Formula & Symmetry & System & Method & Remark & Result \\
\hline
Sb$_{4}$P$_{2}$Se$_{7}$ & #15 & carbon dopant on a selenium site (C$_{Se}$), defect formation energy minimized over growth conditions & ML-r2SCAN with HSE06 band edges & further charges may be stable & formation energy with Fermi level in mid gap 3.0 eV \\
LaCrMo$_{2}$N$_{5}$ & #161 & - & ML-r2SCAN+rVV10 & - & bulk modulus 214 GPa \\
Sr$_{3}$Hf$_{2}$O$_{7}$ & #68 & (101) face, from the bulk band edges & ML-r2SCAN & - & ionization potential 5.0 eV \\
TiPd$_{6}$Sb & #123 & - & ML-r2SCAN & - & resistivity at 300 K 35 μΩ cm \\
Rb2HoTe4S2 & P21/c & - & ML-r2SCAN+rVV10 & - & hole mass 0.7 m_e \\
BaSb$_{2}$TeS$_{3}$ & #12 & barium on the antimony site (Ba$_{Sb}$) & ML-HSE06 & further charges may be stable & transition level above valence band (+1/0) 0.3 eV \\
amorphous HfO$_{2}$ with a Pb$_{3}$Nb overlayer & - & - & ML-r2SCAN & a learned potential made the glass & unrelaxed work of separation 0.3 J/m² \\
Ti2Rh3Ga & P-3m1 & - & ML-r2SCAN & - & predicted band gap 0.0 eV \\
interface of β-Al$_{1.25}$Ga$_{0.75}$O$_{3}$ with β-Al$_{1.5}$Ga$_{0.5}$O$_{3}$ grown on β-In$_{0.5}$Ga$_{1.5}$O$_{3}$(001) & - & - & an ML model of a dielectric-dependent hybrid + spin-orbit coupling & this method failed a lab check & electron barrier from the first layer into the second 0.2 eV \\
Mg$_{5}$Ge$_{3}$O & #193 & (0001) face & ML-r2SCAN & - & surface energy 0.7 J/m2 \\
Ba2V2Te2O11 & P21/m & - & ML-r2SCAN and r2SCAN+rVV10 & - & electronic permittivity 3.9 \\
NiCu4Zn3 & Immm & - & ML-r2SCAN & - & plasma frequency 7.0 eV \\